ML-r²SCAN gives Ga₇Ni₃Se₁₁ (space group Cm, No. 8) a plasma frequency of 0.6 eV. ML-r²SCAN gives Sc₅Hf₅Si₆ (space group Amm2, No. 38) a plasma frequency of 2.1 eV. ML-r²SCAN gives Y₂CuZn₄Ga₃ (space group P-4m2, No. 115) a plasma frequency of 5.3 eV. ML-r²SCAN predicts that VMo₂Ir₃ (space group Pmmm, No. 47) has a plasma frequency of 6.6 eV. ML-r²SCAN predicts that Ta3Ru2Rh (space group P4/mmm) has a plasma frequency of 5.2 eV. ML-r²SCAN predicts that BaAg₈Zn₄ (space group I4/mmm, No. 139) has a plasma frequency of 5.5 eV. ML-r²SCAN predicts that ordered Al₀.₅In₀.₅Rh (space group P4₂, No. 77) has a plasma energy in r2SCAN of 4.3 eV. ML-r²SCAN gives Tm₆Th₇Si₂₁Ni₁₆Pd₁₄ (space group I4/mmm, No. 139) a plasma frequency of 2.7 eV.